Estimated by a model fitted to DFT

Task: estimate the ML-estimated r2SCAN+rVV10 result for a film of Fm-3m TbTe (100) on Cmcm KCuO2 (010) (remark: this method failed a lab check: work of separation).
Answer: work of separation 1.15 J/m²

Task: estimate the ML-estimated r2SCAN+rVV10 result for a film of C2/c LiTa3O8 (110) on P-3m1 Ba5Nb4O15 (0001).
Answer: work of separation 0.49 J/m²